Neural-network predictions for known or invented materials (not simulated directly)

CoPS in Pbca, point defect V_{Co} by ML-r2SCAN with HSE06 band edges (remark: further charges may be stable) → acceptor ionization energy (0/-) 0.85 eV
Lu₂CdSe₄ in Pnma, (010) face by an ML model of the study of adsorption in HSE06+D4 (starting from r2SCAN's structures) → HSE06-D4 E_ad of O 0.78 eV
Pt(Al) alloy at 850 K by ML-r²SCAN → grain boundary segregation free energy 0.00 eV
Ba₆Bi₂Al₁₂O₂₇ in R3 by ML-HSE (remark: without LO-TO splitting) → ω_max(Γ) 948 cm-1
Hf₄Ni₄Ga₂SbAs in C2, calculated at 300 K by ML-r2SCAN+rVV10 → isotopically pure lattice thermal conductivity 9.6 W/(m K)
Al in Fm-3m, dilute Cu solute by ML-r²SCAN → ΔH_sol (elemental solute reference) -0.09 eV
melt-quenched amorphous Nb₀.₄₃Hf₀.₃₉Sr₀.₁₁Al₀.₀₇O₂.₀₇ by ML-r2SCAN+rVV10 (remark: a learned potential made the glass) → formation energy per atom -3.27 eV/atom
melt-quenched amorphous silicon lanthanum titanium oxynitride (Si₀.₄₈La₀.₃₅Ti₀.₁₇O₁.₀₅N₀.₅₁₇) by ML-HSE (remark: a learned potential made the glass) → estimated band gap E_g including band-tail states 3.51 eV
YSn₃Te₄ in Pm3̄m, point defect V_{Te}⁰, at the Te-rich extreme by ML-r2SCAN+rVV10 → defect formation energy 1.93 eV
scandium trialuminide (111)/lithium tantalate (112̄0) interface by ML-r2SCAN+rVV10 with HSE06 band edges → E_c − E_F at the interface 0.90 eV
indium phosphide (001) covered by niobium carbide by ML-r²SCAN → interfacial energy 0.65 J/m^2
TiIrO₄ in I4₁/a, (001) face by an ML model of the study of adsorption in HSE06+D4 (starting from r2SCAN's structures) → HSE06-D4 adsorption energy of H₂O -1.13 eV
CH₇CuN₉ in C2/c, point defect V_{N}⁰, at the N-rich extreme by ML-r2SCAN+rVV10 → defect formation energy -0.13 eV
Y(CN₂)I in P2₁ by ML-r²SCAN → formation energy from the elements -1.11 eV/atom
CaScSi₂ in Amm2 by ML-r²SCAN (remark: without LO-TO splitting) → ω_max(Γ) 393 cm-1
β-Al₀.₂₅In₀.₂₅Ga₁.₅O₃/β-(Al₀.₆₂₅Ga₀.₃₇₅)₂O₃ heterostructure, (001) orientation, at the in-plane lattice constant of β-Ga₂O₃ by an ML model of a dielectric-dependent hybrid + SOC (remark: this method failed a lab check) → conduction band discontinuity ΔE_c (positive if higher in the second layer) 1.08 eV
Hf₈N in I4/mmm by ML-GGA-PBEsol → electrical resistivity at 300 K 68 μΩ-cm
Sc5Co in C2/m, neutral Co vacancy, Co-rich by ML-r²SCAN → defect formation energy 1.49 eV
TaCo₈Pd₄Rh₂ in F4̄3m by ML-r²SCAN → shear elastic modulus 76 GPa
melt-quenched amorphous SiBNH (atomic ratio Si:B:N:H = 14:52:25:9, 2.748 g/cc) by ML-r2SCAN+rVV10 (remark: a learned potential made the glass) → Young's modulus of elasticity 314 GPa
CsKAu₄P₂ in I4̄m2 by ML-HSE → estimated E_g 1.27 eV
Ca₂NiAsN in P4/mmm by ML-r²SCAN → formation energy from the elements -0.89 eV/atom
Sc₃AsSe₂ in Immm by ML-GGA-PBEsol → electrical resistivity at 300 K 22.7 μΩ-cm
TaSi₃ electrode on hafnium silicate by ML-r²SCAN (remark: a learned potential made the glass) → work of adhesion W_ad for rigid separation 0.87 J/m^2